Surrogate-model predictions

| formula | method | remark | work of separation W$_{sep}$ [J/m^2] |
|---|---|---|---|
| cubic Sr$_{3}$SnO(100) on a cubic RuAl(100) substrate | ML-r2SCAN+rVV10 | - | 2.86 |
| hexagonal NbN(10$\bar{1}$2) on a cubic LiZn(100) substrate | ML-r2SCAN+rVV10 | - | 2.84 |
| hexagonal Ti$_{2}$AlN(0001) on a tetragonal Dy$_{2}$O$_{2}$Te(101) substrate | ML-r2SCAN+rVV10 | this method failed a lab check: work of separation | 2.28 |
| cubic LuMg(100) on a tetragonal AgInSe$_{2}$(101) substrate | ML-r2SCAN+rVV10 | this method failed a lab check: work of separation | 3.22 |
| I4/mmm NbPd3(001) on C2/m As2Te3(100) | ML-r2SCAN+rVV10 | this method failed a lab check: work of separation | 2.95 |
| orthorhombic ZrPtGe(001) on a hexagonal NbAu$_{2}$(11$\bar{2}$0) substrate | ML-r2SCAN+rVV10 | - | 3.35 |
| P-3m1 MgBe2N2(10-11) on I41/amd CaCrO4(101) | ML-r2SCAN+rVV10 | - | 1.23 |
| cubic ScPt$_{3}$(111) on a hexagonal Nb$_{4}$AlC$_{3}$(0001) substrate | ML-r2SCAN+rVV10 | - | 4.75 |
| cubic TiC(100) on a cubic LaMg(100) substrate | ML-r2SCAN+rVV10 | - | 2.19 |
| cubic CdF$_{2}$(111) on an orthorhombic TlAgTe(001) substrate | ML-r2SCAN+rVV10 | - | 0.34 |
| cubic YNiSb(110) on a tetragonal CuInS$_{2}$(110) substrate | ML-r2SCAN+rVV10 | - | 1.47 |
| TiSi$_{2}$(111) [Fddd] on a cubic CaTe(100) substrate | ML-r2SCAN+rVV10 | this method failed a lab check: work of separation | 0.49 |